These calculated values have been blurred a little, so none is exact

beta-Ga2O3 (C2/m), empty Ga lattice site in the first coordination shell of In substituting for Ga; approximate HSE06 (remark: In_Ga–v_Ga can rearrange into a lower defect; the host may rearrange around v_Ga(-2); v_Ga can rearrange into a lower defect); binding energy (positive if they attract) (In_Ga(0) + v_Ga(-2) → In_Ga–v_Ga(-2)): 0.26 eV
InGaZnO4 (P2/m), nearest-neighbour pair of N at a site normally held by O and a single Al atom replacing Ga, an ordered alloy; approximate HSE06 (remark: Al_Ga–N_O(+4) has rearranged away from the named sites; Al_Ga–N_O(+4) may not be converged; N_O(+4) may not be converged); binding energy (positive if they attract) (Al_Ga(0) + N_O(+4) → Al_Ga–N_O(+4)): -0.16 eV
monoclinic ZrO2 (P21/c), extra, interstitial H atom beside C in place of one O atom; approximate HSE06; complex binding energy with E_F at mid-gap: 0.88 eV
wurtzite AlN, Be at an Al site paired with an Y_Al substitution; approximate HSE06; neutral complex dissociation energy: 0.4 eV
C (Fd-3m), Be at a site normally held by C as a nearest neighbour of the V_C defect; approximate HSE06 (remark: Be_C–v_C(-3) may not be converged); binding energy of the pair in charge state -3: 0.97 eV
polar orthorhombic HfO2, Ti_Hf-H_i pair; approximate HSE06 (remark: some electrons of Ti_Hf–H_i(-6) may be the host's own; Ti_Hf–H_i(-6) may not be converged); charge-conserving binding energy for Ti_Hf(-2) + H_i(-1) + 3 e⁻ → Ti_Hf–H_i(-6): 0.95 eV
theta-Al2O3, nearest-neighbor pair of Ga in place of one Al atom and F on the O site; approximate HSE06; binding energy (Fermi level at the conduction band's bottom): 2.09 eV
zincite (ZnO), nearest-neighbor pair of a vacant oxygen site and magnesium in place of one zinc atom; approximate HSE06; energy gain upon Mg_Zn(0) + v_O(+2) → Mg_Zn–v_O(+2): -0.62 eV